Throughout this document, values are a machine-learned model's estimates of what the named functional would produce, not calculations or measurements. Some random noise has been added.

In the ML-estimated HSE06 description of a pair of adjacent defects in SiGe, ordered as zinc blende (the real alloy is random) comprising As substituting for Si and a single Si vacancy, the binding energy (neutral pair relative to its separate neutral parts, positive if bound) is about 1.2 eV.
ML-estimated HSE06 puts the interstitial-to-cluster binding energy for the defect in Si (Fd-3m) made by adding an interstitial Hf atom to the dopant-decorated vacancy Se4V (remark: all defects neutral) at 1.1 eV.
If you need the defect-defect binding energy for Ag occupying one Ge site paired with Mg occupying one Ge site at nearest-neighbour distance in SiGe, ordered as zinc blende (the real alloy is random) (remark: all defects neutral), ML-estimated HSE06 gives 0.6 eV.
ML-estimated HSE06 sequential binding energy (energy with which the preformed neutral cluster holds one further neutral interstitial) for interstitial Al trapped by the vacancy-dopant cluster Be3V in Ge: 3.8 eV.
With the ML-estimated HSE06 functional, the binding energy (drop in energy from two distant neutral defects to one neutral pair) for a complex of an interstitial vanadium atom and Sb on a host lattice site at nearest-neighbour separation in Ge (Fd-3m) works out to 0.33 eV.
The binding energy (energy released when two neutral defects form a neutral pair) that ML-estimated HSE06 assigns to the Ag interstitial immediately neighbouring an extra Zr atom between lattice sites in SiGe, ordered as zinc blende (the real alloy is random) is 0.8 eV.
With exchange and correlation described by ML-estimated HSE06, the pair binding energy (neutral charge states, negative if unbound) for the nearest-neighbour configuration of Ni on the Ge sublattice and Bi substituting for Ge in Ge (Fd-3m) is about 1.26 eV.
